monoclinic YAl₃SbPdRh₅ (#6) by ML-DFT-r2SCAN -> electronic DOS at the Fermi energy 0.353 per eV per atom
tetragonal LaPtAl₅ (#123) by ML-DFT-r2SCAN -> electronic DOS at the Fermi energy 0.302 per eV per atom
La2Rh4P3As (P-4m2) by ML-DFT-r2SCAN -> electronic DOS at the Fermi energy 0.534 per eV per atom
monoclinic LaCu₂In₂ (#12) by ML-DFT-r2SCAN -> electronic DOS at the Fermi energy 0.524 per eV per atom